Properties predicted by machine learning for real and hypothetical materials

We ran ML-r²SCAN on orthorhombic Rb2ZnGdF7 (Pnma) and found that its effective hole mass is 7 m₀.